Predictions of a model fitted to DFT (not first-principles results)

Task: estimate the ML-HSE06 result for SnNa in Ama2.
Answer: estimated least direct gap 0.82 eV

Task: estimate the ML-HSE06 result for PaSr2CsSe5 in Immm.
Answer: estimated least direct gap 2.25 eV

Task: estimate the ML-PBEsol result for CsBeVS3 in C2/m.
Answer: estimated least direct gap 0.30 eV

Task: estimate the ML-HSE06 result for AgCaP in P63mc.
Answer: estimated least direct gap 0.78 eV

Task: estimate the ML-PBE0 result for IrAg3La2Mn3F18 in P1.
Answer: estimated least direct gap 3.28 eV

Q: What does ML-HSE06+D3 give for CaMg5Se6 in C2/m?
A: The estimated least direct gap is 3.22 eV.

Task: estimate the ML-r2SCAN result for MgGeF6 in P312.
Answer: estimated least direct gap 7.19 eV

Q: What does ML-r²SCAN+rVV10 give for NaFr2AsBr6 in Fm-3m?
A: The estimated least direct gap is 3.05 eV.

Task: estimate the ML-r²SCAN+rVV10 result for Nb2Sb3C4OF7 in P21/c.
Answer: estimated least direct gap 1.53 eV

Task: estimate the ML-HSE06 result for HfSrSe3 in Pnma.
Answer: estimated least direct gap 1.23 eV

Task: estimate the ML-r2SCAN result for MnSrSbF in P4/nmm.
Answer: estimated least direct gap 1.13 eV

Task: estimate the ML-HSE06 result for Y2CeMnO6 in P21/c.
Answer: estimated least direct gap 2.16 eV